Task: estimate the ML-r2SCAN meta-GGA result for N in Mo at 450 K.
Answer: Gibbs free energy of grain boundary segregation -2.22 eV

Task: estimate the ML-r2SCAN meta-GGA result for Sn in Cu at 450 K.
Answer: Gibbs free energy of grain boundary segregation -0.63 eV

Task: estimate the ML-r2SCAN meta-GGA result for the Co host with N solute at T = 900 K.
Answer: Gibbs free energy of grain boundary segregation -0.58 eV

Task: estimate the ML-r2SCAN meta-GGA result for the Ru host with Fe solute at T = 600 K.
Answer: Gibbs free energy of grain boundary segregation -0.28 eV

Task: estimate the ML-r2SCAN meta-GGA result for the Au host with Cd solute at T = 700 K.
Answer: Gibbs free energy of grain boundary segregation -0.23 eV

Q: What does ML-r2SCAN meta-GGA give for the Cu host with P solute at T = 900 K?
A: The Gibbs free energy of grain boundary segregation is -0.83 eV.

Q: What does ML-r2SCAN meta-GGA give for the Cu host with H solute at T = 800 K?
A: The Gibbs free energy of grain boundary segregation is -0.20 eV.

Task: estimate the ML-r2SCAN meta-GGA result for the Ag host with Tl solute at T = 600 K.
Answer: Gibbs free energy of grain boundary segregation -0.24 eV

Q: What does ML-r2SCAN meta-GGA give for the Pd host with Mo solute at T = 650 K?
A: The Gibbs free energy of grain boundary segregation is -0.17 eV.

Task: estimate the ML-r2SCAN meta-GGA result for the Cu host with N solute at T = 450 K.
Answer: Gibbs free energy of grain boundary segregation -0.66 eV

Q: What does ML-r2SCAN meta-GGA give for Sc in Ru at 750 K?
A: The Gibbs free energy of grain boundary segregation is -0.55 eV.

Task: estimate the ML-r2SCAN meta-GGA result for the Cu host with F solute at T = 500 K.
Answer: Gibbs free energy of grain boundary segregation -0.97 eV

Task: estimate the ML-r2SCAN meta-GGA result for the Ru host with Sr solute at T = 750 K.
Answer: Gibbs free energy of grain boundary segregation -1.65 eV

Q: What does ML-r2SCAN meta-GGA give for the Cu host with Y solute at T = 650 K?
A: The Gibbs free energy of grain boundary segregation is -1.43 eV.

Q: What does ML-r2SCAN meta-GGA give for the Al host with Tc solute at T = 900 K?
A: The Gibbs free energy of grain boundary segregation is -0.27 eV.

Task: estimate the ML-r2SCAN meta-GGA result for the Au host with H solute at T = 550 K.
Answer: Gibbs free energy of grain boundary segregation -0.14 eV